Machine-learning estimates, not calculations

| compound | theory | remark | result |
|---|---|---|---|
| P4/nmm ZrS(001) on P63/mmc AlTi4N3(0001) | ML-r²SCAN+rVV10 | - | work of separation (WoS) 2.98 J/m2 |
| LaS(100)/Fe3O4(100) | ML-r²SCAN+rVV10 | - | work of separation (WoS) 1.93 J/m2 |
| hexagonal C(0001)/tetragonal MoO2(001) | ML-r²SCAN+rVV10 | - | work of separation (WoS) 0.54 J/m2 |
| R-3m RbHoO2(10-14) on I41/a AgTcO4(112) | ML-r²SCAN+rVV10 | - | work of separation (WoS) 0.88 J/m2 |
| Fm-3m ScS(100) on I4/mmm Y2BiO2(001) | ML-r²SCAN+rVV10 | - | work of separation (WoS) 1.49 J/m2 |
| P4/mmm MnPd(110) on Fm-3m YH2(110) | ML-r²SCAN+rVV10 | - | work of separation (WoS) 2.14 J/m2 |
| CsBr(110)/Ge4As2Te7(0001) | ML-r²SCAN+rVV10 | - | work of separation (WoS) 0.24 J/m2 |
| YGe3(010)/BaHBr(001) | ML-r²SCAN+rVV10 | this method failed a lab check: work of separation | work of separation (WoS) 0.27 J/m2 |
| YGa2(0001)/tetragonal ZrO2(001) | ML-r²SCAN+rVV10 | this method failed a lab check: work of separation | work of separation (WoS) 2.17 J/m2 |
| ThNiSn(100)/Bi2OS2(001) | ML-r²SCAN+rVV10 | - | work of separation (WoS) 1.66 J/m2 |
| CoAl(110)–rutile-type OsO2(101) interface | ML-r²SCAN+rVV10 | this method has passed no lab check, and failed one on pairs that react | interfacial cleavage energy 2.94 J/m2 |
| PdCu3(100)/HoS(100) | ML-r²SCAN+rVV10 | - | work of separation (WoS) 2.04 J/m2 |